Output of a DFT surrogate for real and hypothetical materials.

Compound; Space group; Method; Result
SmPd2Cu3; P6/mmm, no. 191; ML-r²SCAN; imaginary part of the interband dielectric function at 1 eV 42.0
LiPaF6; R-3, no. 148; ML-HSE; double refraction 0.012
sodium yttrium chloride; P2_1/c, no. 14; ML-r²SCAN; highest longitudinal-optic mode frequency at the Brillouin zone centre 305 1/cm
CaNi2Si3; I4/mmm; ML-r²SCAN; maximum sphere-projected spin moment 0.32 μ_B
AgAl3As2Se2; P-4m2; ML-r²SCAN; effective d33 along the optimum direction 1.1 pC/N
SrGa2Te2Se2; Cccm; ML-r2SCAN+rVV10; phonon cut-off frequency ν_max 269 1/cm
Fm-3m TbAs(100)/Fd-3m La2Hf2O7(110) interface; -; ML-r2SCAN+rVV10; shortest interfacial contact distance 2.23 angstrom
disodium selenite; P-3, no. 147; ML-r2SCAN+rVV10; electron DOS mass mde 2.35 m0
Ba2CAl7; P-4m2, no. 115; ML-r²SCAN; tensile modulus 96 GPa
Fm-3m Pt(100)/Fm-3m PbTe(100) interface; -; ML-r2SCAN+rVV10; shortest interfacial contact distance 2.63 angstrom
TbCrGeO5; Pbam, no. 55; ML-r2SCAN+U and HSE06; maximum polar LO phonon wavenumber 819 1/cm
La4Au3In; P4/mmm, no. 123; ML-r²SCAN; imaginary part of the interband dielectric function at 5 eV 8.23
NaTcO2F4; P-42_1m, no. 113; ML-r2SCAN+rVV10; hole effective mass mh* in the (001) plane 32 m0
Sr2AgLa; Amm2, no. 38; ML-r²SCAN; vl 2.83 km s⁻¹
C10H17NSi5S; P-1, no. 2; ML-r2SCAN+rVV10 shifted to the HSE06 gap; Abbe value 27.0
Mg2MnZn18Si10Rh5; Immm, no. 71; ML-r²SCAN; imaginary part of the interband dielectric function at 2 eV 26.5